Neural-network predictions for materials that may not exist (not simulated directly)

ordered Hg0.25Zn0.75Te in P3m1 by ML-r2SCAN+rVV10 → εs 12.3
rhombohedral CrCl3(0001)/orthorhombic GdAlO3(110) by ML-r2SCAN+rVV10 (remark: this method failed a lab check) → work of interfacial separation 0.31 J m-2